{"formula": "Ag3Ge", "sg": "I4/mmm", "xc": "ML-r2SCAN meta-GGA", "bulk modulus [GPa]": 96}
{"formula": "Ho3NiAl3Ge2", "sg": "P-62m", "xc": "ML-r2SCAN meta-GGA", "bulk modulus [GPa]": 97}